Within ML-HSE06 hybrid DFT, CaV2W4S12 [P-31m] is found to have an estimated band gap of 1.32 eV.
Within ML-r2SCAN+rVV10, Zr (0001) on In2O3 (01−12) (corundum type) (remark: this method failed a lab check) is found to have a work of separation of 4.32 J/m².
the cesium gallium selenide Cs3GaSe3 [C2/m, monoclinic] was studied in ML-r2SCAN meta-GGA, where its mean lattice thermal conductivity with one isotope of each element at 300 K by the Boltzmann equation in r2SCAN equals 0.33 W/(m K).
Within ML-r2SCAN+U+rVV10, Hf4Cd2Ni5C8O12 [C2/c, monoclinic] is found to have a bulk modulus of 99 GPa.
Va_{O} migration in barium lead oxide Ba2PbO4 [P43212, tetragonal] (ion charge: -2, path: the easiest) was studied in ML-r2SCAN on a learned potential's paths, where its migration barrier equals 0.53 eV.
P63/mmc Ti2InN(10-10) on Fm-3m Rh(111) was studied in ML-r2SCAN+rVV10 (remark: this method failed a lab check), where its work of separation equals 3.29 J/m².
Al on Zn's site in Zn3SeS2 [Cc] was studied in ML-HSE06 hybrid DFT (remark: further charges may be stable), where its transition level above valence band (+1/0) equals 2.97 eV.
Within ML-r2SCAN meta-GGA, a (10-17)-oriented surface of rubidium scandium sulfide RbScS2 [R-3m, rhombohedral] is found to have an ionization energy of 4.31 eV.